Estimates, from a fitted model

For each compound: ML-estimated bulk modulus K [GPa]; ML-estimated formation enthalpy [eV/atom]; ML-estimated thermal conductivity [W m⁻¹ K⁻¹]; ML-estimated Debye temperature [kelvins]; ML-estimated indentation hardness [GPa]
CoIO₃ is 63, -0.87, 2.1, 304, 4.8
GaMn₂Sb is 59, -0.17, 7.9, 268, 2.8
NaP₁₂Rh₄ is 146, -0.58, 6.7, 490, 11
GaPt₇ is 265, -0.19, 29, 231, 2.0
BaHf(VO4)2 [C2/m] is 56, -2.99, 2.9, 325, 4.9
Li₂Mn₂O₇Si is 109, -2.33, 3.3, 634, 7.4
CrF₈K₅ is 38.8, -3.07, 1.6, 345, 1.6
Bi2SeI is 37.5, -0.30, 0.62, 129, 0.74